At the ML-r2SCAN+U level, Mn2Fe3Mo(PO4)6 (R3) shows an electron density of states mass of 14.0 m_e.
According to ML-r2SCAN+rVV10, C₄H₈Br₂MgN₈ (P2₁/c) has an electron density of states mass of 2.8 m_e.
At the ML-r2SCAN+U level, Cr₃Mn₃O₂₁U₂W₂ (P1) shows an electron density of states mass of 8.0 m_e.
At the ML-r2SCAN+rVV10 level, Sr6H14N2S10 (P-1) shows an electron density of states mass of 1.02 m_e.
At the ML-r2SCAN+rVV10 level, H₄₂MoTe₃₆ (C2) shows an electron density of states mass of 2.32 m_e.
At the ML-r2SCAN+rVV10 level, AtFORa₂ (C2/m) shows an electron density of states mass of 0.33 m_e.
According to ML-r2SCAN+rVV10, MoH₈C₈N₂O₄ (P-3m1) has an electron density of states mass of 6.7 m_e.
At the ML-r2SCAN level, BiCl₅O₂₀Rb₂ (P-1) shows an electron density of states mass of 9.8 m_e.